Surrogate-model predictions

{"formula": "film of monoclinic TaSe3(001) on orthorhombic Cu2SnTe3(010)", "xc": "estimated r2SCAN+rVV10", "interfacial work of separation [J m⁻²]": 0.31}
{"formula": "film of antifluorite Rh2P(110) on tetragonal Zr3Te(110)", "xc": "estimated r2SCAN+rVV10", "interfacial work of separation [J m⁻²]": 4.89}
{"formula": "Pm-3m YPt3(100) on I4/mcm Ta2B(211)", "xc": "estimated r2SCAN+rVV10", "interfacial work of separation [J m⁻²]": 5.14}
{"formula": "film of hexagonal NbB2(10-11) on hexagonal PtSn(10-10)", "xc": "estimated r2SCAN+rVV10", "interfacial work of separation [J m⁻²]": 1.69}
{"formula": "P63/mmc Ti(0001) on C2/c Ba2ZnO3(010)", "xc": "estimated r2SCAN+rVV10", "remark": "this method failed a lab check: work of separation", "interfacial work of separation [J m⁻²]": 1.33}
{"formula": "film of hexagonal ZnO(10-10) on rock-salt NaI(100)", "xc": "estimated r2SCAN+rVV10", "interfacial work of separation [J m⁻²]": 0.51}
{"formula": "film of hexagonal NbSi2(0001) on cubic LaMg(111)", "xc": "estimated r2SCAN+rVV10", "interfacial work of separation [J m⁻²]": 2.43}
{"formula": "film of tetragonal BaMoO4(101) on tetragonal RbAgO(110)", "xc": "estimated r2SCAN+rVV10", "interfacial work of separation [J m⁻²]": 0.75}
{"formula": "film of cubic ZnS(110) on orthorhombic LaGaO3(110)", "xc": "estimated r2SCAN+rVV10", "interfacial work of separation [J m⁻²]": 0.78}
{"formula": "film of β-Mo2N(001) on C15 NdMg2(110)", "xc": "estimated r2SCAN+rVV10", "interfacial work of separation [J m⁻²]": 2.53}
{"formula": "Tl(0001) on TiB(101) (FeB structure)", "xc": "estimated r2SCAN+rVV10", "remark": "this method has passed no lab check, and failed one on pairs that react", "interfacial work of separation [J m⁻²]": 1.77}
{"formula": "film of tetragonal Nb5Ge3(211) on fcc Ni(100)", "xc": "estimated r2SCAN+rVV10", "interfacial work of separation [J m⁻²]": 4.19}
{"formula": "film of tetragonal MnIr(112) on tetragonal Pd4Se(100)", "xc": "estimated r2SCAN+rVV10", "interfacial work of separation [J m⁻²]": 3.97}
{"formula": "film of orthorhombic Pd7Se4(010) on rhombohedral Ga2O3(01-12)", "xc": "estimated r2SCAN+rVV10", "remark": "this method failed a lab check: work of separation", "interfacial work of separation [J m⁻²]": 1.03}
{"formula": "film of hexagonal Co(10-11) on tetragonal NbP(001)", "xc": "estimated r2SCAN+rVV10", "interfacial work of separation [J m⁻²]": 4.39}
{"formula": "film of bcc Nb(100) on orthorhombic Rb2P3(001)", "xc": "estimated r2SCAN+rVV10", "remark": "this method failed a lab check: work of separation", "interfacial work of separation [J m⁻²]": 0.44}
{"formula": "film of bcc Ra(110) on fcc Au(100)", "xc": "estimated r2SCAN+rVV10", "interfacial work of separation [J m⁻²]": 2.09}
{"formula": "film of cubic TmAu(100) on oP10-CrB4(100)", "xc": "estimated r2SCAN+rVV10", "interfacial work of separation [J m⁻²]": 4.12}
{"formula": "film of rhombohedral B13C2(01-12) on orthorhombic Ta3N5(001)", "xc": "estimated r2SCAN+rVV10", "remark": "this method failed a lab check: work of separation", "interfacial work of separation [J m⁻²]": 3.44}
{"formula": "film of orthorhombic CaH2(001) on trigonal CaZn2P2(0001)", "xc": "estimated r2SCAN+rVV10", "interfacial work of separation [J m⁻²]": 0.97}
{"formula": "Fm-3m LiBr(100) on P-43m Cu3VSe4(100)", "xc": "estimated r2SCAN+rVV10", "interfacial work of separation [J m⁻²]": 0.61}
{"formula": "Cu3Au(111) coating on PdSi(011) (MnP type)", "xc": "estimated r2SCAN+rVV10", "remark": "this method has passed no lab check, and failed one on pairs that react", "interfacial work of separation [J m⁻²]": 2.66}
{"formula": "film of γ′-Cu3Al(001) on rhombohedral ZnSnF6(01-12)", "xc": "estimated r2SCAN+rVV10", "remark": "this method failed a lab check: work of separation", "interfacial work of separation [J m⁻²]": 0.65}
{"formula": "film of tetragonal TaMoN(001) on tetragonal Sr4As2O(110)", "xc": "estimated r2SCAN+rVV10", "remark": "this method failed a lab check: work of separation", "interfacial work of separation [J m⁻²]": 0.54}